Surrogate-model predictions

With ML-estimated HSE06 hybrid DFT, we obtain for Mn on Cd's site next to interstitial H in zinc-blende CdTe in F-43m (remark: shallow levels aren't counted) a transition level above valence band (+1/0) of 0.75 eV.
Calculations on vanadium migration by the interstitial mechanism in Si2N2O in Cmc21 (orthorhombic, charge 0) with ML-estimated r2SCAN meta-GGA yield a migration barrier of 0.63 eV.
With ML-HSE06 hybrid DFT, we obtain for the Sb–vacancy pair moving on the C sublattice in diamond-cubic C (neutral charge state) a migration barrier of 10.43 eV.
Calculations on interstitial Co next to interstitial Ge in α-quartz GeO2 in P3121 with ML-estimated HSE06 hybrid DFT yield a binding energy (positive if they attract) (Co_i(+1) + Ge_i(0) → Co_i–Ge_i(+1)) of 1.14 eV.
Calculations on Ru_i diffusion in ordered zinc-blende GaInAs2 (2+ charge state) with ML-estimated r2SCAN meta-GGA yield a migration barrier of 0.85 eV.
Calculations on As on Sn's site next to Cl on O's site in rutile SnO2 in P42/mnm with ML-predicted HSE06 hybrid DFT (remark: shallow levels aren't counted) yield a transition level above valence band (+2/0) of 2.16 eV.
Calculations on a C interstitial defect next to a Cu interstitial defect (C_i–Cu_i) in β-Ga2O3 in C2/m, monoclinic with surrogate HSE06 hybrid DFT (remark: shallow levels aren't counted) yield a transition level above valence band (+1/-1) of 3.98 eV.
With ML-HSE06 hybrid DFT, we obtain for interstitial N next to interstitial Ni in monoclinic HfO2 in P21/c a binding energy (positive if they attract) (N_i(+2) + Ni_i(+2) → N_i–Ni_i(+4)) of -0.64 eV.
Calculations on Sb replacing Al next to a H interstitial defect (Sb_Al–H_i) in θ-Al2O3 with estimated HSE06 hybrid DFT yield a binding energy (positive if they attract) (between neutral defects) of 2.23 eV.
Calculations on K replacing Zr next to Ti replacing Zr (KZr–TiZr) in monoclinic ZrO2 in P21/c, monoclinic with ML-HSE06 hybrid DFT (remark: shallow levels aren't counted) yield a transition level above valence band (0/-1) of 1.03 eV.
Calculations on substitutional Pt next to a Ni interstitial defect (Pt_Si–Ni_i) in diamond cubic Si in Fd-3m, cubic with ML-estimated HSE06 hybrid DFT yield a binding energy (positive if they attract) (Pt_Si(+1) + Ni_i(0) → Pt_Si–Ni_i(+1)) of 0.39 eV.
With ML-predicted HSE06 hybrid DFT, we obtain for a vacancy of Ga next to interstitial F in zinc-blende GaAs in F-43m (remark: shallow levels aren't counted) a transition level above valence band (+1/0) of 0.02 eV.